All values below are estimates from a machine-learned model of what the named method would give, not calculations or measurements. Some random noise has been added.

Next is a layer of Zn(0001) on a substrate of LaScO3(100) (orthorhombic perovskite structure) with 7.3 B atoms per square nanometre sandwiched between them (remark: not checked against measurements), where ML-predicted r2SCAN puts the relaxed work of separation at 0.5 J/m².
For an extra Ni atom between lattice sites placed at the PdSi-on-Ge(111) interface (remark: an idealized interface), the segregation energy per dopant atom expected from ML-predicted r2SCAN is about -1.6 eV.
ML-predicted HSE06 | one Au atom in an interstitial position added to the vacancy-dopant cluster TeV in germanium | attachment energy (one extra neutral interstitial joining a neutral cluster, positive if bound) | 3.7 eV
We consider interstitial Pt paired with one Mn atom in place of a host Sr atom at nearest-neighbour distance in tetragonal SrTiO3, for which the ML-predicted HSE06 defect binding energy (pair and separate parts all uncharged, positive means bound) is 2.36 eV.
Here the neutral-pair binding energy (positive when the pair is more stable than its separate neutral parts) for SiGe with one Li atom in an interstitial position sitting right next to the Cr_Si substitutional defect is given by ML-predicted HSE06 as 1.4 eV.
Note that the ML-predicted r2SCAN work of adhesion (energy per area to part the interface into relaxed surfaces, leaving the impurity where the energy is lower) for Au(111) on rock salt-type KCl(001) with Cl impurities at 8.6e14 cm⁻² where the two meet (remark: not checked against measurements) is 0.17 J/m2.
Our ML-predicted r2SCAN+rVV10 estimate of the relaxed separation work for a film of Mo(110) on Co-ended CoSi(111) (FeSi structure) with 4.0 atoms of C per square nanometre at the interface (remark: this method has passed no lab check, and failed one on pairs that react) is about 3.9 J/m2.
For the work of separation after relaxation of calcium hexaboride-type YB6(111) coated with K(110), with S at 5.5 atoms per nm² at the boundary (remark: this method has passed no lab check, and failed one on pairs that react), ML-predicted r2SCAN+rVV10 yields about 0.9 J/m².
Note that the ML-predicted r2SCAN relaxed interfacial work of separation for an interface holding F at 12.9 atoms per nm² between Rh(111) and Si-ended X1 oxyorthosilicate-type La2SiO5(010) (remark: not checked against measurements) is 1.03 J/m2.
